Surrogate-model predictions

cubic Ca(111) grown on hexagonal Ni₃N(0001); ML-predicted r²SCAN+rVV10; ideal work of separation (W_sep): 3.16 J/m^2
hexagonal ZnO(11-20) grown on monoclinic HfZrO₄(102) [ferroelectric hafnia (210)]; ML-predicted r²SCAN+rVV10; ideal work of separation (W_sep): 1.57 J/m^2